Surrogate-model predictions

{"compound": "bixbyite In2O3", "system": "complex of boron on the indium site and magnesium substituting for indium", "method": "estimated HSE06", "charge-neutral pair binding energy [eV]": 0.51}
{"compound": "HfZrO4", "space_group": "Pc", "system": "first-neighbour pair formed by O on the Hf sublattice and Cu substituting for Hf, an ordered alloy", "method": "estimated HSE06", "complex binding energy for total charge -1 [eV]": 0.99}
{"compound": "4H-SiC", "system": "Mg-on-Si substitution paired with Ag at a site normally held by Si at nearest-neighbour distance", "method": "estimated HSE06", "binding energy (positive if they attract) (Ag_Si(-2) + Mg_Si(-2) → Ag_Si–Mg_Si(-4)) [eV]": -1.38}
{"compound": "baddeleyite-type HfO2", "system": "Mo at a Hf site beside a Li_Hf substitution", "method": "estimated HSE06", "binding energy (positive if they attract) (Li_Hf(-1) + Mo_Hf(+2) → Li_Hf–Mo_Hf(+1)) [eV]": 0.74}
{"compound": "beta-Ga2O3", "space_group": "C2/m", "system": "F interstitial paired with interstitial O", "method": "estimated HSE06", "charge-conserving binding energy for F_i(-1) + O_i(+1) → F_i–O_i(0) [eV]": 1.04}
{"compound": "α-quartz SiO2", "system": "Al at a Si site next to an extra, interstitial O atom", "method": "estimated HSE06", "binding energy when E_F lies at the conduction band's bottom [eV]": -1.47}
{"compound": "germanium", "system": "Au_Ge-Sn_Ge pair", "method": "ML-estimated HSE06", "E_B (neutral) [eV]": 0.18}
{"compound": "c-Si", "system": "Ga_Si substitutional defect in the first coordination shell of Cl at a site normally held by Si", "method": "estimated HSE06", "binding energy with pair and constituents neutral [eV]": 2.3}
{"compound": "sinoite (Si2N2O)", "system": "V_Si vacancy next to a Cu interstitial", "method": "surrogate HSE06", "reaction energy gain for v_Si(-4) + Cu_i(+1) → v_Si–Cu_i(-3) [eV]": 5.2}
{"compound": "wurtzite GaN", "space_group": "P63mc", "system": "complex of Lu substituting for Ga and the Ga interstitial at nearest-neighbour separation", "method": "ML-estimated HSE06", "energy lowering upon pairing, Lu_Ga(0) + Ga_i(+1) → Lu_Ga–Ga_i(+1) [eV]": 0.39}
{"compound": "bulk hexagonal BN", "system": "titanium on the boron site paired with interstitial beryllium", "method": "surrogate HSE06", "reaction energy gain for Ti_B(+1) + Be_i(+2) → Ti_B–Be_i(+3) [eV]": -0.96}
{"compound": "zinc-blende GaAs", "system": "F atom occupying an As site beside substitutional Ca on the Ga sublattice", "method": "ML-estimated HSE06", "binding energy (positive if they attract) (Ca_Ga(-1) + F_As(+2) → Ca_Ga–F_As(+1)) [eV]": 1.8}
{"compound": "β-Si3N4", "system": "Ta on Si's site next to a vacancy of N", "method": "estimated HSE06", "binding energy (positive if they attract) (Ta_Si(-1) + v_N(-2) → Ta_Si–v_N(-3)) [eV]": 3.09}
{"compound": "zinc-blende InP", "system": "As on In's site next to interstitial N", "method": "estimated HSE06", "pair binding energy (As_In(+1) + N_i(0) → As_In–N_i(+1)) [eV]": 1.27}
{"compound": "A-La2O3", "system": "interstitial Cu next to interstitial F", "method": "surrogate HSE06", "binding energy when E_F lies at mid-gap [eV]": 0.45}
{"compound": "rutile GeO2", "space_group": "P42/mnm", "system": "As on Ge's site next to S on O's site", "method": "ML-predicted HSE06", "binding energy (positive if they attract) (As_Ge(-1) + S_O(0) → As_Ge–S_O(-1)) [eV]": 0.54}